Predictions of a model fitted to DFT for possibly hypothetical materials

We ran ML-r2SCAN on RbYC8O8 in P4/mcc and found that its Young's modulus is 79 GPa.